Estimates, from a fitted model

ML-estimated thermal conductivity [W/(m K)]:
MgCr2Se4 | 3.3
LiBi0.4Lu0.6F4 | 1.4
Mg8Sn3Ge0.25Si0.75 (Fm-3m, #225) | 3.1
MgY2Te4 | 1.8
NaLaCe2O6 | 3.1
Cs2.85K0.15As2F6Cl3 (P-3m1, #164) | 0.52
Co0.9Ga0.1HO2 | 7.1
ZnGe0.05Sn0.95As2 | 5.0
Ge2Ru | 6.1
ordered Si0.5Ge0.5Te2 | 1.4
Ta0.6Ba0.4Si2 | 10
Sn3NiAs4 | 17
Sc0.93Yb0.07BO3 | 14
NaCoP3O9 | 2.6
Tm6O11 (P-1, #2) | 6.5
Ge1.59Bi1.746Sb0.194Te5 | 0.58
I2O7 | 5.6
KP4IO6 | 3.1
Ba7Ge4S15 | 1.1
CoGe3N5 | 15
KTb(MoSe4)2 (C2/c, #15) | 1.2
IrBi3 | 2.3
LiLuRe3O8 (P3m1, #156) | 3.6
CaGa2SiSe6 | 0.79